Properties predicted by machine learning for materials that may not exist (not simulated directly):

formula & symmetry & functional & direction-averaged coefficient of linear thermal expansion (CLTE) at 300 K [ppm/°C] \\
\hline
Ga₃BO₆ & R3̄ & ML-r²SCAN & 6.9 \\